Surrogate-model predictions

IrO2(101) [P4_2/mnm]/Sr(10-10) [P6_3/mmc] junction by surrogate r2SCAN+rVV10 => separation work 3.35 J m-2
ThRh3(100) [Pm-3m]/NbN(100) [Fm-3m] junction by surrogate r2SCAN+rVV10 => separation work 3.61 J m-2
P63/mmc Ru(0001) on C2/c ZnSiO3(100) by surrogate r2SCAN+rVV10 (remark: this method failed a lab check: work of separation) => separation work 1.38 J m-2
Be(0001)–N-ended Ta2N(11−21) (ε-Fe2N structure) interface by surrogate r2SCAN+rVV10 (remark: this method has passed no lab check, and failed one on pairs that react) => ideal work of separation (W_sep) 2.68 J m-2